ML-r2SCAN with HSE06 band edges predicts that a Fe dopant on a Sc site (Fe_Sc) in Sc3GaO6 (space group R-3, #148) (remark: further charges may be stable) has a (−1/0) level relative to the valence band maximum of 3.87 eV. ML-hybrid DFT (HSE06) gives antisite La on the Ge sublattice (La_Ge) in LaGeTaO6 (space group P312, #149) (remark: further charges may be stable) a (−1/0) level relative to the valence band maximum of 0.97 eV.